| Crystal | Symmetry | System | Functional | Remark | Result |
|---|---|---|---|---|---|
| SrCaP2 | P-62m | at 300 K | ML-r2SCAN | - | isotopically pure lattice thermal conductivity 5.4 W/(m K) |
| Si–Ge0.90625Sn0.09375 heterointerface (substrate: GaAs(001)) | - | - | ML-HSE06 + spin-orbit coupling | this method failed a lab check | electron barrier from the first layer into the second 0.62 eV |
| AlAs0.3125Sb0.6875–In0.3125Ga0.6875As heterointerface (substrate: GaAs(001)) | - | - | ML-HSE06 + spin-orbit coupling | this method failed a lab check | hole barrier from the first layer into the second 0.33 eV |
| Pm-3m ThTe(110) contact to F-43m GaP(100) | - | - | ML-r²SCAN+rVV10 with HSE06 band edges | this method failed a lab check | electron barrier 1.13 eV |
| GaAs0.0625Sb0.9375/In0.4375Al0.5625P0.1875Sb0.8125 on GaSb(001) | - | - | ML-HSE06 + spin-orbit coupling | this method failed a lab check | electron barrier from the first layer into the second 0.43 eV |
| amorphous Ba0.7Sc0.3O1.15/GaN gate stack | - | - | ML-r²SCAN with hybrid band edges | a learned potential made the glass; this method failed a lab check | electron barrier 1.23 eV |
| Cu2InSbTe4 | I-42m | Cu migration by the vacancy mechanism, charge: 1, path: the easiest | ML-HSE06 on a learned potential's paths | - | migration barrier 0.89 eV |
| Hg3Se2Cl2 | I213 | - | ML-r²SCAN and r²SCAN+rVV10 | - | static permittivity 15.8 |
| OsRe on amorphous Al2O3 | - | - | ML-r2SCAN | a learned potential made the glass; this method failed a lab check | effective work function 4.47 eV |
| Se0.59S0.34Ga0.07 glass | - | - | ML-r²SCAN+D3 | a learned potential made the glass | formation energy -0.01 eV/atom |
| BaYLiSe3(0 1 1) slab | Cmcm | from the bulk band edges | ML-HSE06 | - | ionization potential 5.86 eV |
| Sr3Au2Zn2As4 | P-3m1 | - | ML-GW (G0W0@HSE06) | - | predicted band gap 0.29 eV |